Calculated results with some random noise added

* wurtzite AlN (space group P63mc), nearest-neighbour pair of an interstitial N atom and Ga substituting for Al: approximate HSE06 binding energy of the -3 complex 0.02 eV
* quartz (SiO2) (space group P3221), interstitial fluorine next to a H_i interstitial: approximate HSE06 thermodynamic charge transition level (+1/0) from the valence band -0.51 eV
* diamond (C), S on C's site next to interstitial C: approximate HSE06 (remark: the host may rearrange around S_C–C_i(0)) binding energy (positive if they attract) (between neutral defects) 5.8 eV
* monoclinic HfO2 (space group P21/c), Sc on Hf's site next to Ti on Hf's site: approximate HSE06 binding energy (Fermi level at mid-gap) 0.12 eV
* 3C-SiC (space group F-43m), O_C-P_Si complex: approximate HSE06 binding energy of the complex formed via O_C(+2) + P_Si(+1) → O_C–P_Si(+3) -1.67 eV
* SnO, interstitial C atoms with charge -2, tetragonal: approximate HSE06 (remark: In r2SCAN a form with the displaced host atom further from the guest, or the host further rearranged, lies up to 0.8 eV below the lowest compact form) kinetic barrier to long-range diffusion (within the (0 0 1) plane) 1.38 eV
* tetragonal SrTiO3, nearest-neighbor pair of scandium at a titanium site and scandium in place of one titanium atom: approximate HSE06 (remark: sensitive to the host's soft mode; the perfect host can distort, which the reference lacks) binding energy (positive if they attract) (between neutral defects) 0.13 eV
* wurtzite GaN, nearest-neighbor pair of a vacancy on the gallium site and a Mn_Ga substitution: approximate HSE06 0/-1 charge-state transition energy above the VBM 1.1 eV
* HfSiO4 (space group I41/amd), Al_Si-La_Hf pair: approximate HSE06 (remark: Al_Si–La_Hf can rearrange into a lower defect) energy of the 0/-1 transition above the valence band top 0.84 eV
* β-Ga2O3 (space group C2/m), Fe on Ga's site next to Si on Ga's site: approximate HSE06 binding energy (attraction positive) for Fe_Ga(-1) + Si_Ga(+1) → Fe_Ga–Si_Ga(0) 0.57 eV
* TiN, Au(Ti) diffusing via V(Ti), rock-salt: approximate r2SCAN hopping barrier for long-range diffusion (in all three dimensions) 4.02 eV
* cuprite (Cu2O), Cl_O-N_O pair: approximate HSE06 (remark: Cl_O–N_O(-1) has rearranged away from the named sites; Cl_O–N_O can rearrange into a lower defect; the host may rearrange around Cl_O(-1)) binding energy (positive if they attract) (Fermi level at the conduction band's bottom) 0.4 eV
* alpha-Al2O3 (space group R-3c), complex of nitrogen at an oxygen site and a H_i interstitial: approximate HSE06 binding energy (positive if they attract) (between neutral defects) 4.51 eV
* rutile SnO2, Be_i carrying total charge +2: approximate r2SCAN long-range migration barrier (along [0 0 1]) 0.72 eV
* HfZrO4, mobile interstitial Pd carrying total charge +2, ordered ferroelectric: approximate r2SCAN hopping barrier for long-range diffusion (along [1 0 0]) 1.75 eV
* zinc-blende ZnSe, Al atom occupying a Zn site paired with Al on the Zn site: approximate HSE06 binding energy for all-neutral constituents -0.99 eV
* bulk 2H-MoS2, He_int in charge state 0: approximate r2SCAN migration energy (within the (0 0 1) plane) 0.82 eV
* hexagonal La2O3, vacancy left by a missing O atom with Y at a site normally held by La as its nearest neighbour: approximate HSE06 E(+1/0) − E_VBM 3.83 eV
* Si-I, nearest-neighbor pair of a chromium atom at an interstitial site and boron replacing a silicon atom: approximate HSE06 binding energy, neutral complex from neutral partners 1.05 eV
* monoclinic ZrO2, N-on-O substitution with F substituting for O as its nearest neighbour: approximate HSE06 energy gain upon F_O(0) + N_O(-1) → F_O–N_O(-1) 0.49 eV
* InGaAs2 (space group P-4m2), P_i^+1, ordered zinc-blende: approximate r2SCAN activation energy for migration (within the (0 0 1) plane) 0.58 eV
* rhombohedral LaAlO3 (space group R-3c), Ca on La's site: approximate HSE06 transition level below conduction band (+1/0) 5.54 eV
* SiGe, ordered as zinc blende (the real alloy is random), B_Si-O_i pair: approximate HSE06 (remark: at or just beyond a band edge in HSE06) distance of the +1/-1 level below the conduction band 1.46 eV
* BN, interstitially diffusing Hf [+2], zinc-blende: approximate r2SCAN hopping barrier for long-range diffusion (in all three dimensions) 3.95 eV
* zinc-blende InP, Se occupying one P site adjacent to a vacant In site: approximate HSE06 (remark: Se_P–v_In can rearrange into a lower defect) charge transition level (-1/-2) below the conduction band minimum 0.55 eV
* bixbyite Y2O3, complex of a vacancy left by a missing O atom and the Al-on-Y substitution at nearest-neighbour separation: approximate HSE06 complex binding energy for total charge +1 0.59 eV
* β-Si3N4, complex of hafnium at a silicon site and a phosphorus atom occupying a silicon site: approximate HSE06 (remark: some electrons of Hf_Si–P_Si(-5) may be the host's own; Hf_Si–P_Si(-5) may not be converged; some electrons of Hf_Si(-2) may be the host's own; some electrons of P_Si(-3) may be the host's own) binding energy associated with Hf_Si(-2) + P_Si(-3) → Hf_Si–P_Si(-5) 0.92 eV
* MgO (space group Fm-3m), +2 state of Mn on interstitial sites, rock-salt, unpaired electrons: 5: approximate r2SCAN migration barrier (in all three dimensions) 0.83 eV
* wurtzite BeO, Li occupying one Be site as a nearest neighbour of B occupying one Be site: approximate HSE06 (remark: some electrons of B_Be–Li_Be(-4) may be the host's own; B_Be–Li_Be(-4) may not be converged) binding energy (positive if they attract) (B_Be(-3) + Li_Be(-1) → B_Be–Li_Be(-4)) -1.55 eV
* ZnO (space group P63mc), Ru migration by the interstitial mechanism, wurtzite, charge +2: approximate r2SCAN (remark: At the highest saddle the closed shell isn't the lowest electronic state; If the spin changes on the way, to 4 unpaired electrons, the barrier in r2SCAN in the smaller cell could be as low as 1.13 eV; If the spin changes on the way, to 2 unpaired electrons, the barrier in r2SCAN could be as low as 1.01 eV; If the spin changes on the way, to 2 unpaired electrons, the barrier in HSE06 could be as low as 1.35 eV) energy barrier for diffusion (excluding formation) (within the (0 0 1) plane) 1.91 eV
* α-quartz GeO2 (space group P3121), Y on the Ge sublattice in the first coordination shell of a vacancy on the O sublattice: approximate HSE06 (remark: Y_Ge can rearrange into a lower defect) binding energy (Fermi level at mid-gap) 2.32 eV
* zinc-blende GaSb (space group F-43m), Be on the Ga site next to a Te atom occupying a Sb site: approximate HSE06 binding energy (positive if they attract) (Fermi level at the conduction band's bottom) 0.29 eV